Machine-learning estimates, not calculations

Within ML-estimated r2SCAN+rVV10, Pt$_3$Si(110) on Pd$_5$B$_2$(201) is found to have an interfacial work of separation of 3.2 J m⁻².

Within ML-estimated r2SCAN+rVV10, KNO$_3$(11$\bar{2}$0) on RbTbSe$_2$(10$\bar{1}$4) is found to have an interfacial work of separation of 0.4 J m⁻².